Neural-network predictions for possibly hypothetical materials (not simulated directly):

amorphous Zn48Ge47In5 oxide was studied in ML-r2SCAN+rVV10 (remark: a learned potential made the glass), where its energy of formation ΔEf equals -1.7 eV/atom. Within ML-r2SCAN+rVV10, non-crystalline (Al2O3)0.493(HfO2)0.403(ZrO2)0.104 (remark: a learned potential made the glass) is found to have an energy of formation ΔEf of -3.4 eV/atom. amorphous Si63H37 at 2.897 g/cm³ was studied in ML-r2SCAN+rVV10 (remark: a learned potential made the glass), where its energy of formation ΔEf equals 0.3 eV/atom. Within ML-r2SCAN+rVV10, amorphous B53La47 oxide (remark: a learned potential made the glass) is found to have an energy of formation ΔEf of -3.2 eV/atom. Within ML-r2SCAN+rVV10, amorphous Si68B19Zr13 oxide (remark: a learned potential made the glass) is found to have an energy of formation ΔEf of -3.0 eV/atom. Within ML-r2SCAN+rVV10, non-crystalline (SiO2)0.448(Nb2O5)0.212(ZrO2)0.339 (remark: a learned potential made the glass) is found to have an energy of formation ΔEf of -3.1 eV/atom. Within ML-r2SCAN+rVV10, non-crystalline (HfO2)0.98(Al2O3)0.02 (remark: a learned potential made the glass) is found to have an energy of formation ΔEf of -3.7 eV/atom. Within ML-r2SCAN+rVV10, non-crystalline (PbO)0.87(SiO2)0.093(Al2O3)0.036 (remark: a learned potential made the glass) is found to have an energy of formation ΔEf of -1.6 eV/atom. amorphous Zr61Si30Ta9 oxide was studied in ML-r2SCAN+rVV10 (remark: a learned potential made the glass), where its energy of formation ΔEf equals -3.4 eV/atom. non-crystalline Ga46Te21Se33 (at.%) was studied in ML-r2SCAN+rVV10 (remark: a learned potential made the glass), where its energy of formation ΔEf equals -0.4 eV/atom. non-crystalline Si0.89Al0.11O0.234N1.141 was studied in ML-r2SCAN+rVV10 (remark: a learned potential made the glass), where its energy of formation ΔEf equals -1.4 eV/atom. non-crystalline (TiO2)0.557(ZrO2)0.307(Nb2O5)0.136 was studied in ML-r2SCAN+rVV10 (remark: a learned potential made the glass), where its energy of formation ΔEf equals -3.3 eV/atom. Within ML-r2SCAN+rVV10, amorphous Mo69Y31 oxynitride with 50% N (remark: a learned potential made the glass) is found to have an energy of formation ΔEf of -2.0 eV/atom. Within ML-r2SCAN+rVV10, amorphous Si83Al10Zr7 oxide (remark: a learned potential made the glass) is found to have an energy of formation ΔEf of -3.0 eV/atom. Within ML-DFT (r2SCAN), non-crystalline Co44Si5B51 (at.%) (remark: a learned potential made the glass) is found to have an energy of formation ΔEf of -0.1 eV/atom. non-crystalline Hf38Si24N22H16 (at.%, density 3.049 g/cm³) was studied in ML-r2SCAN+rVV10 (remark: a learned potential made the glass), where its energy of formation ΔEf equals -0.6 eV/atom. Within ML-r2SCAN+rVV10, non-crystalline Bi14Sb53Se33 (at.%) (remark: a learned potential made the glass) is found to have an energy of formation ΔEf of -0.1 eV/atom. non-crystalline (BaO)0.714(In2O3)0.19(HfO2)0.095 was studied in ML-r2SCAN+rVV10 (remark: a learned potential made the glass), where its energy of formation ΔEf equals -2.7 eV/atom. non-crystalline (SiO2)0.503(HfO2)0.45(Y2O3)0.047 was studied in ML-r2SCAN+rVV10 (remark: a learned potential made the glass), where its energy of formation ΔEf equals -3.3 eV/atom. Within ML-r2SCAN+rVV10, non-crystalline Ti0.56B0.44O1.124N0.437 (remark: a learned potential made the glass) is found to have an energy of formation ΔEf of -2.4 eV/atom. Within ML-r2SCAN+rVV10, amorphous Al59Ge25Hf16 oxide (remark: a learned potential made the glass) is found to have an energy of formation ΔEf of -2.9 eV/atom. Within ML-r2SCAN+rVV10, non-crystalline (In2O3)0.22(GeO2)0.378(ZnO)0.354(ZrO2)0.049 (remark: a learned potential made the glass) is found to have an energy of formation ΔEf of -1.8 eV/atom. Within ML-r2SCAN+rVV10, amorphous Sb21Hf41Se38 (remark: a learned potential made the glass) is found to have an energy of formation ΔEf of -0.9 eV/atom. amorphous Si59B31Li10 oxide was studied in ML-r2SCAN+rVV10 (remark: a learned potential made the glass), where its energy of formation ΔEf equals -2.8 eV/atom. non-crystalline (ZrO2)0.633(SiO2)0.256(La2O3)0.072(Al2O3)0.039 was studied in ML-r2SCAN+rVV10 (remark: a learned potential made the glass), where its energy of formation ΔEf equals -3.5 eV/atom. amorphous Si7Sn5Se88 was studied in ML-r2SCAN+rVV10 (remark: a learned potential made the glass), where its energy of formation ΔEf equals -0.1 eV/atom. non-crystalline (La2O3)0.317(HfO2)0.561(Ta2O5)0.122 was studied in ML-r2SCAN+rVV10 (remark: a learned potential made the glass), where its energy of formation ΔEf equals -3.7 eV/atom. a-Nb65Si9B26 (at.%) was studied in ML-DFT (r2SCAN) (remark: a learned potential made the glass), where its energy of formation ΔEf equals -0.3 eV/atom. Within ML-r2SCAN+rVV10, non-crystalline As18Te33Se49 (at.%) (remark: a learned potential made the glass) is found to have an energy of formation ΔEf of 0.1 eV/atom. amorphous As80Hf11Zn9 oxide was studied in ML-r2SCAN+rVV10 (remark: a learned potential made the glass), where its energy of formation ΔEf equals -1.8 eV/atom. Within ML-r2SCAN+rVV10, non-crystalline (ZrO2)0.62(HfO2)0.293(Ta2O5)0.087 (remark: a learned potential made the glass) is found to have an energy of formation ΔEf of -3.6 eV/atom. amorphous Sb46Ge16Se38 was studied in ML-r2SCAN+rVV10 (remark: a learned potential made the glass), where its energy of formation ΔEf equals 0.0 eV/atom.